Estimated by a model fitted to DFT

A nearest-neighbor pair of an extra, interstitial Co atom and B replacing an Al atom in theta-Al2O3 was studied in ML-HSE06, where its binding energy of the -1 complex equals 1.01 eV.

The V_O-Co_i pair in cubic Sc2O3 was studied in estimated HSE06, where its binding energy (positive if they attract) (v_O(-1) + Co_i(-1) → v_O–Co_i(-2)) equals 1 eV.

Interstitial Be next to interstitial C in diamond cubic Si was studied in ML-HSE06, where its binding energy (positive if they attract) (Be_i(+1) + C_i(0) → Be_i–C_i(+1)) equals 2.2 eV.

Chlorine substituting for oxygen next to phosphorus replacing an oxygen atom in wurtzite ZnO was studied in surrogate HSE06, where its binding energy (attraction positive) for Cl_O(+1) + P_O(-1) → Cl_O–P_O(0) equals 0.46 eV.

Within ML-predicted HSE06, a complex of Cu on the Hf site and an extra, interstitial Na atom in monoclinic HfO2 is found to have a fixed-charge binding energy (q = +2) of 0.46 eV.

One Zn atom in place of a host Al atom with the Fe-on-Al substitution as its nearest neighbour in wurtzite AlN (space group P63mc) was studied in surrogate HSE06, where its energy lowering upon pairing, Fe_Al(+1) + Zn_Al(0) → Fe_Al–Zn_Al(+1) equals 0.16 eV.

The nearest-neighbour configuration of one Cl atom in place of a host C atom and a single Fe interstitial in 3C-SiC was studied in estimated HSE06, where its binding energy (positive if they attract) (Cl_C(+1) + Fe_i(0) → Cl_C–Fe_i(+1)) equals 0.73 eV.

Within estimated HSE06, a complex of Ca on the Zr site and Sr replacing a Hf atom in HfZrO4 (space group Pc) (an ordered alloy) is found to have a stabilization energy of the pair in Ca_Zr(-2) + Sr_Hf(0) → Ca_Zr–Sr_Hf(-2) of 0.56 eV.

Within ML-estimated HSE06, the nearest-neighbour configuration of the Sn_Mg substitutional defect and Zn substituting for Mg in rock-salt MgO is found to have a binding energy (positive if they attract) (Sn_Mg(0) + Zn_Mg(0) → Sn_Mg–Zn_Mg(0)) of 0.26 eV.

Within ML-HSE06, a defect pair of interstitial vanadium and Zr-site B in monoclinic ZrO2 (space group P21/c) is found to have a binding energy Eb (energy released on pairing) for B_Zr^+ + vanadium_i^3+ ⇌ (B_Zr-vanadium_i)^4+ of 1.35 eV.

Al on Si's site next to Na on Si's site in alpha-quartz SiO2 was studied in ML-HSE06, where its binding energy (attraction positive) for Al_Si(-1) + Na_Si(-1) → Al_Si–Na_Si(-2) equals 0.22 eV.

Within ML-estimated HSE06, substitutional Be on the Ga sublattice next to a Cr interstitial in β-Ga2O3 is found to have a binding energy (positive if they attract) (between neutral defects) of 3.63 eV.